Si6Re2Zn (C2/m)
functional: ML-r2SCAN
lowest free-carrier plasma energy: 1.7 eV

MgSn4Ge6 (I-42m)
functional: ML-r2SCAN
lowest free-carrier plasma energy: 0.7 eV

Sr2Pd2La (C2/c)
functional: ML-r2SCAN
lowest free-carrier plasma energy: 1.9 eV

ZrNiAu4 (C2/m)
functional: ML-r2SCAN
lowest free-carrier plasma energy: 3.2 eV